Surrogate-model predictions

Calculations on Co₂MnSi (111) grown on Nb₃B₄ (001) with surrogate r2SCAN+rVV10 yield an ideal work of separation (W_sep) of 4.88 J/m².

With surrogate r2SCAN+rVV10, we obtain for In (101) grown on BaAgP (11-20) (remark: this method failed a lab check: work of separation) an ideal work of separation (W_sep) of 1.08 J/m².

Calculations on KTbS₂ (10-14) grown on LaYO₃ (001) with surrogate r2SCAN+rVV10 yield an ideal work of separation (W_sep) of 0.96 J/m².

Calculations on ThN (100) grown on Ru (0001) with surrogate r2SCAN+rVV10 yield an ideal work of separation (W_sep) of 2.96 J/m².